Calculated results with some random noise added

* monoclinic hafnium dioxide, Al–Si defect pair (AlHf–SiHf): approximate hybrid DFT (HSE06) Eb for EF = Ev + Eg/2 (> 0 is attractive) 0.82 eV
* sapphire (aluminium oxide), Cl–Hf defect pair (ClO–HfAl): approximate hybrid DFT (HSE06) (remark: Cl_O–Hf_Al(0) has rearranged away from the named sites; the host may rearrange around Cl_O–Hf_Al(0)) Eb for neutral pair from neutral constituents (> 0 is attractive) 2.39 eV
* zircon-type hafnium orthosilicate, N–Ti defect pair (NO–TiHf): approximate hybrid DFT (HSE06) Eb for N_O^{-} + Ti_Hf^{2-} → (N_O-Ti_Hf)^{3-} (> 0 is attractive) -1.03 eV
* orthorhombic disilicon dinitride oxide, Cr interstitial migration, +1 charge state, unpaired electrons: 5: approximate DFT (r2SCAN) Em along [0 0 1] 0.16 eV
* β-gallia, migration of the Ti_Ga–Vac_Ga pair, -2 charge state: approximate hybrid DFT (HSE06) Em along [0 1 0] 2.38 eV
* diamond cubic silicon (Fd-3m), S–Te defect pair (SSi–TeSi): approximate hybrid DFT (HSE06) Eb for neutral pair from neutral constituents (> 0 is attractive) 1.86 eV
* low quartz (silicon dioxide), S–O defect pair (S_O–O_i): approximate hybrid DFT (HSE06) trap level Et − Ev (+/0) 1.75 eV
* zinc-blende indium(III) phosphide, Zn–Zn defect pair (ZnIn–ZnIn): approximate hybrid DFT (HSE06) Eb for Zn_In^{-} + Zn_In^{-} → (Zn_In-Zn_In)^{2-} (> 0 is attractive) 0.21 eV